Estimates for ideal, clean interfaces

With ML-r²SCAN+rVV10, we obtain for tetragonal Nb3Si2 (110) deposited on tetragonal AlGaAs2 (100) [zincblende (110)] (remark: this method failed a lab check: work of separation) a work of separation of 2.72 J/m2.
Calculations on fcc Al (110) deposited on rhombohedral MgCN2 (11-20) with ML-r²SCAN+rVV10 (remark: this method failed a lab check: work of separation) yield a work of separation of 0.63 J/m2.
With ML-r²SCAN+rVV10, we obtain for L12 ThRh3 (110) deposited on orthorhombic LaRh (111) a work of separation of 3.24 J/m2.
Calculations on P6222 CrSi2(10-10) on Fm-3m CaS(100) with ML-r²SCAN+rVV10 yield a work of separation of 1.03 J/m2.
With ML-r²SCAN+rVV10, we obtain for C2/c ZrMo2O8(20-1) on P-3m1 MgBr2(0001) a work of separation of 0.18 J/m2.
Calculations on bcc W (110) deposited on cubic SrTl (100) with ML-r²SCAN+rVV10 yield a work of separation of 2.59 J/m2.
Calculations on eulytite-type Bi4Ge3O12 (110) deposited on cubic RbI (110) with ML-r²SCAN+rVV10 yield a work of separation of 0.62 J/m2.
Calculations on cubic LuRh2 (100) deposited on CsCl-type SmRh (100) with ML-r²SCAN+rVV10 yield a work of separation of 4.12 J/m2.
Calculations on K (110)/MoO3 (100) (molybdite type) with ML-r²SCAN+rVV10 (remark: this method failed a lab check: a work of adhesion's change between two substrates) yield a work of separation of 2.19 J/m2.
With ML-r²SCAN+rVV10, we obtain for orthorhombic Ag3Sn (100) deposited on cubic MgPd (111) a work of separation of 2.32 J/m2.
With ML-r²SCAN+rVV10, we obtain for tetragonal Ti2N (110) deposited on β-ThCl4 (100) (remark: this method failed a lab check: work of separation) a work of separation of 0.81 J/m2.
With ML-r²SCAN+rVV10, we obtain for orthorhombic MoP2 (010) deposited on rhombohedral Bi (01-12) a work of separation of 0.71 J/m2.